Estimated by a model fitted to DFT

Q: What does ML-predicted r2SCAN+rVV10 give for cubic cobalt disilicide (111) on an orthorhombic strontium indate (101) substrate (remark: this method failed a lab check: work of separation)?
A: The work of separation is 1.62 J/m².

Q: What does ML-predicted r2SCAN+rVV10 give for P63/mmc MnAs(10-11) on Pmc21 AlInN2(110) [wurtzite (10-10)] (remark: this method failed a lab check: work of separation)?
A: The work of separation is 1.61 J/m².

Task: estimate the ML-predicted r2SCAN+rVV10 result for orthorhombic niobium monoboride (001) on a tetragonal TaNi2(112) substrate.
Answer: work of separation 5.2 J/m²

Q: What does ML-predicted r2SCAN+rVV10 give for P63/mmc Ti2InN(0001) on Fm-3m Cu(100)?
A: The work of separation is 4.51 J/m².

Q: What does ML-predicted r2SCAN+rVV10 give for cubic ScPt3(110) on a cubic lanthanum tristannide (110) substrate?
A: The work of separation is 3.47 J/m².

Q: What does ML-predicted r2SCAN+rVV10 give for Fm-3m MgO(100) on I4/mmm CaO2(001)?
A: The work of separation is 0.5 J/m².

Q: What does ML-predicted r2SCAN+rVV10 give for tetragonal NbGa3(001) on a tetragonal Cr5B3(001) substrate?
A: The work of separation is 5.72 J/m².

Q: What does ML-predicted r2SCAN+rVV10 give for gold(001) bonded to zirconia(−111) (baddeleyite structure) (remark: this method failed a lab check: a work of adhesion's change between two substrates)?
A: The work of separation is 0.86 J/m².